formula & space group & method & heat of formation [eV/atom] \\
\hline
Ir$_2$SnS$_6$ & P4/n, no. 85 & ML-r²SCAN+rVV10 & -0.4 \\
In$_{15}$HgO$_{24}$ & P-1, no. 2 & ML-DFT-r2SCAN & -1.7 \\
Tm4O4(BO3)Cl & P21/c & ML-DFT-r2SCAN & -3.7 \\
La3NaP4 & P3m1 & ML-DFT-r2SCAN & -1.4 \\
In$_9$Sc$_3$Mg$_4$La$_8$ & P1, no. 1 & ML-DFT-r2SCAN & -0.5 \\
AlLaSb$_2$ & Pm, no. 6 & ML-r²SCAN+rVV10 & -0.8 \\
Al$_4$CuLa$_3$ & Pmmn, no. 59 & ML-DFT-r2SCAN & -0.4 \\
TaTiB$_4$ & P6/mmm, no. 191 & ML-DFT-PBEsol & -1.0 \\